Surrogate-model predictions

ML-estimated r2SCAN+rVV10 gives a Sb₂Te₃ (0001) [R3̄m]/CdSe (101̄0) [P6₃mc] junction a work of separation of 0.3 J/m².

ML-estimated r2SCAN+rVV10 predicts that P-3m1 CaMg2As2(10-11) on Cmcm KCuO2(010) has a work of separation of 0.7 J/m².

ML-estimated r2SCAN+rVV10 gives I41/amd YSi2(103) on R-3m Ti5Al2C3(0001) a work of separation of 3.6 J/m².

ML-estimated r2SCAN+rVV10 predicts that a RuSi (100) [P2₁3]/PtO₂ (100) [Pnnm] junction has a work of separation of 3.2 J/m².

ML-estimated r2SCAN+rVV10 predicts that I4/mcm Mo2B(211) on P4/mmm CuAu(001) has a work of separation of 3.9 J/m².

ML-estimated r2SCAN+rVV10 predicts that a Pd₂Ge (112̄1) [P6̄2m]/Cu (100) [Fm3̄m] junction has a work of separation of 3 J/m².

ML-estimated r2SCAN+rVV10 gives a SiC (110) [F4̄3m]/LiAlGe (110) [F4̄3m] junction a work of separation of 2.4 J/m².

ML-estimated r2SCAN+rVV10 predicts that P6/mmm SrAg5(10-10) on Cmce Ga(001) has a work of separation of 1.6 J/m².

ML-estimated r2SCAN+rVV10 predicts that I4/mcm Cr5B3(001) on Pm-3m TiTc(111) has a work of separation of 5.4 J/m².

ML-estimated r2SCAN+rVV10 predicts that Fm-3m Ir2P(100) on Fm-3m Al(110) has a work of separation of 5.7 J/m².

ML-estimated r2SCAN+rVV10 predicts that an Au (111) [Fm3̄m]/YPt₂ (111) [Fd3̄m] junction has a work of separation of 3.4 J/m².

ML-estimated r2SCAN+rVV10 predicts that a TaNi₂ (001) [I4/mmm]/CaZn₂As₂ (101̄1) [P3̄m1] junction (remark: this method failed a lab check: work of separation) has a work of separation of 1.9 J/m².

ML-estimated r2SCAN+rVV10 gives Cmc21 Si2N2O(100) on R-3c LaAlO3(10-11) a work of separation of 3.7 J/m².

ML-estimated r2SCAN+rVV10 predicts that Pm-3m MgPd(111) on P63/mmc Ti2AlC(0001) has a work of separation of 3.5 J/m².

ML-estimated r2SCAN+rVV10 gives a WC (112̄0) [P6̄m2]/HfZrO₄ (102̄) [P2₁] [ferroelectric hafnia (210)] junction (remark: this method failed a lab check: work of separation) a work of separation of 2.4 J/m².

ML-estimated r2SCAN+rVV10 predicts that a Cu (110) [Fm3̄m]/Li (111) [Im3̄m] junction has a work of separation of 2.3 J/m².